Calculated results with some random noise added

- α-quartz silicon(IV) oxide, C–C defect pair (C(O)–C(O)): approximate HSE06 (remark: the host may rearrange around C_O–C_O(+2)) transition level ε(2+/0) measured from the VBM 2.17 eV
- GaP (gallium monophosphide), S–vacancy defect pair (S(P)–V(Ga)): approximate HSE06 transition level ε(0/1-) measured from the VBM 0.77 eV
- Si (elemental silicon), P–vacancy defect pair (P(Si)–V(Si)): approximate HSE06 transition level ε(1+/0) measured from the VBM 0.05 eV
- cubic scandium sesquioxide, O vacancy (V(O)): approximate HSE06 (remark: at or just beyond a band edge in HSE06) transition level ε(1-/2-) measured from the VBM 5.37 eV
- beta-gallium sesquioxide, Ge–vacancy defect pair (Ge(Ga)–V(Ga)): approximate HSE06 transition level ε(0/2-) measured from the VBM 1.33 eV
- GaN (gallium mononitride), Mn–O defect pair (Mn(Ga)–O(N)): approximate HSE06 transition level ε(1+/0) measured from the VBM 0.92 eV
- 4H-SiC (space group P63mc), N on C's site next to interstitial N: approximate HSE06 transition level ε(1+/0) measured from the VBM 0.59 eV
- alpha-Al2O3 (space group R-3c), La on Al's site next to Zn on Al's site: approximate HSE06 (remark: La_Al–Zn_Al(+3) may not be converged; the host may rearrange around La_Al–Zn_Al(+2); the host may rearrange around La_Al–Zn_Al(+3)) transition level ε(3+/2+) measured from the VBM 0.41 eV
- c-diindium trioxide, Zr–vacancy defect pair (Zr(In)–V(O)): approximate HSE06 transition level ε(2+/1+) measured from the VBM 2.42 eV
- AlN (aluminium nitride), Ca–Hf defect pair (Ca(Al)–Hf(Al)): approximate HSE06 transition level ε(1+/0) measured from the VBM 0.37 eV
- hexagonal lanthanum sesquioxide (space group No. 164), F–vacancy defect pair (F(O)–V(O)): approximate HSE06 transition level ε(2+/1+) measured from the VBM 3.55 eV
- m-hafnium(IV) oxide, W–Y defect pair (W(Hf)–Y(Hf)): approximate HSE06 transition level ε(1-/2-) measured from the VBM 5.08 eV
- tetragonal strontium titanium trioxide (space group No. 140), Al incorporated on the Ti sublattice (Al(Ti)): approximate HSE06 (remark: sensitive to the host's soft mode; the perfect host can distort, which the reference lacks) transition level ε(1+/1-) measured from the VBM 0.76 eV
- monoclinic ordered Hf₀.₅Zr₀.₅O₂ (space group No. 7), W–Y defect pair (W(Hf)–Y(Hf)), compositionally ordered alloy: approximate HSE06 transition level ε(0/1-) measured from the VBM 4.24 eV
- monoclinic InGaZnO₄ (indium gallium zinc oxide) (space group No. 10), vacancy–vacancy defect pair (V(O)–V(O)), compositionally ordered alloy: approximate HSE06 (remark: v_O–v_O(+4) may not be converged) transition level ε(4+/2+) measured from the VBM 1.52 eV
- monoclinic ZrO2 (space group P21/c), Ga on Zr's site next to Hf on Zr's site: approximate HSE06 (remark: the host may rearrange around Ga_Zr–Hf_Zr(+1)) transition level ε(1+/0) measured from the VBM -0.05 eV
- wurtzite ZnO (space group P63mc), Na on Zn's site next to a vacancy of Zn: approximate HSE06 (remark: the host may rearrange around Na_Zn–v_Zn(0)) transition level ε(0/2-) measured from the VBM 1.09 eV
- anatase titanium(IV) oxide (space group No. 141), Y–Y defect pair (Y(Ti)–Y(Ti)): approximate HSE06 transition level ε(0/1-) measured from the VBM 1.03 eV
- β-Si3N4 (space group P63/m), C on Si's site next to a vacancy of Si: approximate HSE06 (remark: the host may rearrange around C_Si–v_Si(-1); the host may rearrange around C_Si–v_Si(-2); C_Si–v_Si can rearrange into a lower defect) transition level ε(1-/2-) measured from the VBM 2.63 eV
- rutile GeO2 (space group P42/mnm), N on O's site next to Si on Ge's site: approximate HSE06 (remark: N_O–Si_Ge(+4) has rearranged away from the named sites) transition level ε(4+/0) measured from the VBM 0.61 eV
- rutile tin(IV) oxide, N–Nb defect pair (N(O)–Nb(Sn)): approximate HSE06 transition level ε(1+/0) measured from the VBM 1.84 eV